ML estimates:

ML-r2SCAN+rVV10 with HSE06 band edges run on Sb(0001)/PbWO4(101) (scheelite type) stack finished: electron barrier = 2.35 eV
ML-r2SCAN+rVV10 with HSE06 band edges run on Tl(0001)/Ta3N5(011) (pseudobrookite type) stack finished: electron barrier = 0.00 eV